# A fitted model's guesses for known or invented materials (not first-principles results)

hexagonal La₆CdSb₂ in P6̄2m, V_La⁰ center, La-rich conditions by ML-r2SCAN+rVV10 → defect formation energy 1.55 eV
junction between AlAsSb (Sb fraction 0.125) and MgSTe (Te fraction 0.375) (substrate: InP(001)) by ML-HSE06 with spin–orbit coupling (remark: this method failed a lab check) → hole barrier from the first layer into the second 0.86 eV
tetragonal Si₃Bi₄Pd₃Se₁₅ in I4/m, Fe_Pd center by ML-r2SCAN+rVV10 with HSE06 band edges (remark: further charges may be stable) → transition level above valence band (+1/0) 0.68 eV
cubic Au (gold) in Fm3̄m, dilute solid solution of molybdenum by ML-r2SCAN → heat of solution from its element 1.35 eV
Sr2CaO2F2 in I4/mmm by ML-HSE06 → predicted band gap 4.60 eV
monoclinic SbYO₄ in P2/c by ML-HSE06 → electronic permittivity 3.77
RbLi2(IO3)3 in P21/c, (101) surface by ML-r2SCAN+rVV10 → ionization potential 6.35 eV
trigonal ordered Cs₁.₅Rb₀.₅SrCl₄ in P3̄m1 by ML-r2SCAN+rVV10 → mean electron mass 0.46 electron masses
triclinic SrTi₁₈Mn₃V₃O₄₀ in P1̄, v_Ti⁰ center, Ti-rich conditions by ML-r2SCAN+U → defect formation energy 2.92 eV
hexagonal CaCd₂Au₄O₉ in P6̄m2, oxygen diffusion via vacancies, ion charge: -2, path: the easiest by ML-r2SCAN on a learned potential's paths → migration barrier 1.15 eV
junction between β-Al₁.₅In₀.₂₅Ga₀.₂₅O₃ and β-Al₀.₇₅In₀.₂₅GaO₃ (substrate: β-Ga₂O₃(001)) by an ML model of a dielectric-dependent hybrid with spin–orbit coupling (remark: this method failed a lab check) → electron barrier from the first layer into the second -0.43 eV
ZrO2-terminated cubic perovskite-structured BaZrO₃ (001)–Ru (0001) interface by ML-r2SCAN+rVV10 (remark: this method failed a lab check) → work of separation 1.43 J/m²
Mg4Zn5Ti2 in Cm by ML-r2SCAN → energy of formation -0.10 eV per atom
amorphous Sn38In35Ga16Nb11 oxide by ML-r2SCAN+rVV10 (remark: a learned potential made the glass) → formation energy -1.95 eV/atom
orthorhombic Rb₃VSe₄ in Pnma by ML-r2SCAN → shear modulus 7.6 GPa
cubic CaPtSb in F4̄3m by ML-r2SCAN+rVV10 → shear modulus 31.1 GPa